These calculated values have been blurred a little, so none is exact.

The approximate DFT-HSE06 number for the E_bind for V(Sc) (q = -1) + Hᵢ (q = +1) -> (V(Sc)-Hᵢ) (q = 0) (energy released on pairing) of the H-vacancy pair (Hᵢ–V(Sc)) in cubic Sc₂O₃ (Ia3̄) is about 1.35 eV.
Method: approximate DFT-HSE06; property: E_bind for EF = Ev + Eg/2 (energy released on pairing); structure: the W-Sc pair (W(Hf)–Sc(Hf)) in ordered Hf₀.₅Zr₀.₅O₂ (Pc, ordered alloy structure); value: about 0.64 eV.
In the case of the La-La pair (La(Hf)–La(Hf)) in zircon-type HfSiO₄, the E_bind for EF = Ev + Eg/2 (energy released on pairing) from approximate DFT-HSE06 is -0.5 eV.
Question: For the Zr-Si pair (Zr(La)–Si(La)) in hexagonal La₂O₃ (P3̄m1) (remark: the host may rearrange around Si_La–Zr_La(0)), what is the E_bind for Si(La) (q = -1) + Zr(La) (q = +1) -> (Si(La)-Zr(La)) (q = 0) (energy released on pairing) in approximate DFT-r2SCAN? Answer: about 1.22 eV.
Using approximate DFT-HSE06, we find that the E_bind for Hf(Zr) (q = 0) + Y(Zr) (q = +1) -> (Hf(Zr)-Y(Zr)) (q = +1) (energy released on pairing) for the Y-Hf pair (Y(Zr)–Hf(Zr)) in monoclinic ZrO₂ (P2₁/c) (remark: the host may rearrange around Y_Zr(+1)) is about -0.5 eV.
What does approximate DFT-r2SCAN give for the E_bind for F(O) (q = +1) + V(Si) (q = -3) -> (F(O)-V(Si)) (q = -2) (energy released on pairing) of F on O's site next to a vacancy of Si in α-quartz SiO2 (P3221) (remark: v_Si(-3) may not be converged)? 6.0 eV.
Based on approximate DFT-HSE06, the E_bind for Mg(Al) (q = -1) + Cuᵢ (q = +1) -> (Mg(Al)-Cuᵢ) (q = 0) (energy released on pairing) for the Cu-Mg pair (Cuᵢ–Mg(Al)) in α-Al₂O₃ (R3̄c) (remark: Mg_Al–Cu_i can rearrange into a lower defect) is estimated at about 0.5 eV.
Turning to the C-B pair (Cᵢ–B(Si)) in 4H-SiC, the approximate DFT-HSE06 E_bind for n-type limit, EF = Ec (energy released on pairing) amounts to 0.92 eV.
Going by approximate DFT-HSE06, the E_bind for As(Si) (q = +1) + Zr(Si) (q = 0) -> (As(Si)-Zr(Si)) (q = +1) (energy released on pairing) for the Zr-As pair (Zr(Si)–As(Si)) in low quartz (SiO₂) should be 0.6 eV.
When the Hf-C pair (Hf(Al)–C(Al)) in alpha-Al₂O₃ (remark: C_Al–Hf_Al(-3) has rearranged away from the named sites; the host may rearrange around C_Al–Hf_Al(-3); the host may rearrange around C_Al(-3)) is treated with approximate DFT-r2SCAN, the E_bind for C(Al) (q = -3) + Hf(Al) (q = 0) -> (C(Al)-Hf(Al)) (q = -3) (energy released on pairing) is 2.54 eV.
